# Machine-learning estimates for real and hypothetical materials (not calculations)

Formula  Symmetry  System  Functional  Remark  Result
Sr2NiIrAl4  Amm2, orthorhombic  (031) slab  ML-r²SCAN  -  work function 3.45 eV
a-SiO2–Pd3Co interface  -  -  ML-r²SCAN  a learned potential made the glass; this method failed a lab check  effective work function 4.70 eV
Nb3MgC2  P63/mmc, hexagonal  -  ML-r²SCAN  -  phonon-limited resistivity at 300 K 45.6 μΩ cm
BaZn2AlSi  I4mm, tetragonal  Si–Al antisite pair, charge: 0  ML-r²SCAN  -  energy to exchange two nearby atoms 0.11 eV
R-3m Ba3P2O8(0001) on P6/mmm ZrB2(0001)  -  -  ML-r²SCAN+rVV10  this method failed a lab check  work of separation 0.45 J/m²
ReNa2S4  P-1, triclinic  temperature: 300  ML-r²SCAN+rVV10  -  mean lattice thermal conductivity with one isotope of each element at 300 K by the Boltzmann equation in r2SCAN 0.79 W/(m K)
LaIn3GeRh3Au10  P3m1  (10-10) surface  ML-r²SCAN  -  surface energy 0.94 J/m2
CeOI2  P63/mmc, hexagonal  (10-10) slab  ML-r²SCAN+rVV10  -  ionization energy 6.22 eV
V2MoO8(010) (Cmm2)/digallium pentatelluride (101) (I4/m) stack  -  -  ML-r²SCAN+rVV10 with HSE06 band edges  -  valence offset (film less substrate) -1.86 eV
amorphous ScTeSe (atomic ratio Sc:Te:Se = 21:32:47)  -  -  ML-r²SCAN+rVV10  a learned potential made the glass  formation energy -0.59 eV/atom
B3O3N  R-3m, rhombohedral  carbon substitutional on nitrogen  ML-HSE  further charges may be stable  transition level above valence band (0/-1) 2.96 eV
Ir2CuAg  R-3m  -  ML-r²SCAN  -  plasma frequency 6.33 eV
BaCaSe2  P63/mmc, hexagonal  (0001) slab  ML-r²SCAN  -  ionization energy 3.31 eV
In0.25Ga0.75As0.1875Sb0.8125/cadmium selenide, pseudomorphic on GaSb(001)  -  -  ML-HSE06 with spin–orbit coupling  this method failed a lab check  electron barrier from the first layer into the second -0.33 eV
amorphous La–Si–Ti–O (17.8 at.% La, 15.6 at.% Si, 2.9 at.% Ti and 63.7 at.% O)  -  -  ML-HSE  a learned potential made the glass  predicted gap with tail states 5.15 eV
LaCu6Bi4Pt2O5  I4/mmm, tetragonal  -  ML-r²SCAN+rVV10  -  plasma frequency 3.38 eV
CsAs  P212121, orthorhombic  -  ML-r²SCAN+rVV10  -  predicted band gap 0.88 eV
amorphous Ga0.6Nb0.4O1.9 on InP  -  -  ML-r²SCAN with hybrid band edges  a learned potential made the glass; this method failed a lab check  electron barrier 1.61 eV
Na6La2YRe3N12  P1, triclinic  phosphorus substitutional on nitrogen  ML-HSE  further charges may be stable  transition level above valence band (+1/0) 0.79 eV
Ir2ZnGe  Fm-3m  (111) surface  ML-r²SCAN  -  surface energy 1.22 J/m2
calcium oxide (100) (Fm-3m)/osmium diantimonide (110) (Pnnm) stack  -  -  ML-r²SCAN+rVV10  this method failed a lab check  work of separation 0.37 J/m²
amorphous Bi58Y21Ni21 oxide  -  -  ML-r²SCAN+rVV10  a learned potential made the glass  density 7.47 g/cm³
Ho4P3Te  Pmmm, orthorhombic  -  ML-r²SCAN  -  phonon-limited resistivity at 300 K 18.9 μΩ cm
CsScGeS4  I222  Ge vacancy  ML-HSE  further charges may be stable  transition level above valence band (0/-1) 2.38 eV
Sr2Al7  P-3m1, trigonal  (0001) slab  ML-r²SCAN  -  adsorption energy of F by r2SCAN -2.39 eV
Sc8ThN9  P-31m  neutral N vacancy, N-rich  ML-r²SCAN  -  defect formation energy 3.93 eV
MnNb12O11  I4/mmm  -  ML-r²SCAN  -  bulk modulus 242 GPa
KNaSb2S4  P3m1  -  ML-r²SCAN+rVV10  without LO-TO splitting  top optical phonon 314 cm-1
ScTiN2  I4/mcm, tetragonal  -  ML-r²SCAN  -  shear modulus 176 GPa
As3Te2  R-3m  -  ML-r²SCAN  -  energy of formation 0.09 eV/atom
K2GeF6  P-3m1  Fe on Ge's site, in the growth that favours it most  ML-r²SCAN with HSE06 band edges  further charges may be stable  formation energy with Fermi level in mid gap -0.30 eV
Cs3Bi2V2O8(AsO4)  C2/c, monoclinic  -  ML-r²SCAN  -  mean electron mass 4.3 m_e